amorphous tin phosphorus gallium oxide (Sn0.56P0.23Ga0.21O2.01) by ML-r2SCAN meta-GGA (remark: a learned potential made the glass) => static dielectric constant 11.0
C20H11ClN2O2 (space group P-1, #2), (11-1) surface by ML-r2SCAN meta-GGA => ionization energy 5.56 eV
monolayer PtTe2 on As(0001) by ML-r2SCAN+rVV10 with HSE06 band edges (remark: this method failed a lab check) => electron barrier 0.44 eV
Sr2Ir4ZnSn3 (space group P-4m2, #115) by ML-r2SCAN meta-GGA => predicted band gap 0.00 eV